Surrogate-model predictions

a CuAu-I-type MnPt(101)/hexagonal Ho(0001) junction was studied in ML-predicted r²SCAN+rVV10, where its work of separation equals 3.39 J/m2. Within ML-predicted r²SCAN+rVV10, a tetragonal K2MgH4(001)/cubic SrS(100) junction is found to have a work of separation of 0.25 J/m2. an orthorhombic BaAg2(011)/orthorhombic FeP2(001) junction was studied in ML-predicted r²SCAN+rVV10 (remark: this method failed a lab check: work of separation), where its work of separation equals 1.64 J/m2. Within ML-predicted r²SCAN+rVV10, a hexagonal LiO(0001)/orthorhombic Si2N2O(100) junction is found to have a work of separation of 1.08 J/m2. a face-centered cubic Ac(111)/hexagonal AlN(0001)A junction was studied in ML-predicted r²SCAN+rVV10 (remark: this method failed a lab check: work of separation), where its work of separation equals 2.83 J/m2. Within ML-predicted r²SCAN+rVV10, a cubic YPt3(110)/hexagonal Sc5Si3(10-10) junction is found to have a work of separation of 5 J/m2. Within ML-predicted r²SCAN+rVV10, an α-W(110)/tetragonal AgGaS2(110) junction (remark: this method failed a lab check: work of separation) is found to have a work of separation of 2.79 J/m2. Within ML-predicted r²SCAN+rVV10, the Na(110)/NbSi2(11−21) interface (remark: this method has passed no lab check, and failed one on pairs that react) is found to have a work of separation of 1.31 J/m2. Within ML-predicted r²SCAN+rVV10, Fd-3m PrPt2(100) on R-3m NaHoS2(10-14) (remark: this method failed a lab check: work of separation) is found to have a work of separation of 1.41 J/m2. a hexagonal Dy(0001)/cubic TaC(100) junction was studied in ML-predicted r²SCAN+rVV10, where its work of separation equals 2.88 J/m2. Within ML-predicted r²SCAN+rVV10, P63/mmc CrSb(10-10) on Cmc21 HfGeTe4(010) (remark: this method failed a lab check: work of separation) is found to have a work of separation of 0.7 J/m2. Within ML-predicted r²SCAN+rVV10, an α-W(111)/trigonal Ta2C(0001) junction is found to have a work of separation of 5.05 J/m2. Within ML-predicted r²SCAN+rVV10, a hexagonal LiO(0001)/sulvanite-type Cu3VSe4(110) junction is found to have a work of separation of 0.76 J/m2. an orthorhombic K2PtS2(001)/orthorhombic PtF4(010) junction was studied in ML-predicted r²SCAN+rVV10, where its work of separation equals 1.53 J/m2. a monoclinic Ta2Se3(10-1)/rhombohedral CdCl2(0001) junction was studied in ML-predicted r²SCAN+rVV10 (remark: this method failed a lab check: work of separation), where its work of separation equals 0.25 J/m2. a tetragonal CuAl2(110)/rhombohedral CdCN2(11-20) junction was studied in ML-predicted r²SCAN+rVV10 (remark: this method failed a lab check: work of separation), where its work of separation equals 1.24 J/m2.